A fitted model's guesses for materials that may not exist (not first-principles results).

Ba$_{4}$GeP$_{4}$ (P4$_{2}$/nmc) was studied in ML-r2SCAN (remark: without LO-TO splitting), where its highest-frequency Γ mode without LO–TO splitting equals 333 cm^-1.
sodium fluoride (NaF) (P-1) was studied in ML-r2SCAN (remark: without LO-TO splitting), where its highest-frequency Γ mode without LO–TO splitting equals 306 cm^-1.
Within ML-r2SCAN, Ho$_{2}$O$_{18}$ScSr$_{2}$Ta$_{7}$ (Pm) (remark: without LO-TO splitting) is found to have a highest-frequency Γ mode without LO–TO splitting of 773 cm^-1.
Within ML-r2SCAN+U, GeFeF6 (R-3) (remark: without LO-TO splitting) is found to have a highest-frequency Γ mode without LO–TO splitting of 648 cm^-1.
Within ML-r2SCAN, CeO$_{6}$Th$_{2}$ (Immm) (remark: without LO-TO splitting) is found to have a highest-frequency Γ mode without LO–TO splitting of 551 cm^-1.
lithium gallium ditelluride (LiGaTe$_{2}$) (Pna2$_{1}$) was studied in ML-r2SCAN+rVV10 (remark: without LO-TO splitting), where its highest-frequency Γ mode without LO–TO splitting equals 321 cm^-1.
Within ML-r2SCAN, O$_{7}$Sr$_{3}$Ti$_{2}$ (I4/mmm) (remark: without LO-TO splitting) is found to have a highest-frequency Γ mode without LO–TO splitting of 680 cm^-1.
Within ML-r2SCAN+rVV10, LiNdTe$_{3}$Zn (Cmcm) (remark: without LO-TO splitting) is found to have a highest-frequency Γ mode without LO–TO splitting of 266 cm^-1.
Within ML-r2SCAN+U, Cd$_{2}$O$_{6}$TaV (P2$_{1}$/c) (remark: without LO-TO splitting) is found to have a highest-frequency Γ mode without LO–TO splitting of 811 cm^-1.
BiCa$_{2}$NSr (P4/mmm) was studied in ML-r2SCAN+rVV10 (remark: without LO-TO splitting), where its highest-frequency Γ mode without LO–TO splitting equals 317 cm^-1.
Ba$_{4}$CaN$_{6}$Si$_{2}$ (Fddd) was studied in ML-r2SCAN (remark: without LO-TO splitting), where its highest-frequency Γ mode without LO–TO splitting equals 851 cm^-1.
Within ML-r2SCAN, CdS$_{4}$Tm$_{2}$ (Pnma) (remark: without LO-TO splitting) is found to have a highest-frequency Γ mode without LO–TO splitting of 357 cm^-1.
Within ML-r2SCAN+rVV10, I$_{4}$Na$_{2}$Zn (Pmn2$_{1}$) (remark: without LO-TO splitting) is found to have a highest-frequency Γ mode without LO–TO splitting of 196 cm^-1.
Within ML-r2SCAN, GdHfNO$_{2}$ (Pnma) (remark: without LO-TO splitting) is found to have a highest-frequency Γ mode without LO–TO splitting of 789 cm^-1.
Within ML-r2SCAN+rVV10, Mn2ZrSb6 (P4/nmm) (remark: without LO-TO splitting) is found to have a highest-frequency Γ mode without LO–TO splitting of 229 cm^-1.
Within ML-HSEsol, BiCl$_{6}$KMg (P-31c) (remark: without LO-TO splitting) is found to have a highest-frequency Γ mode without LO–TO splitting of 324 cm^-1.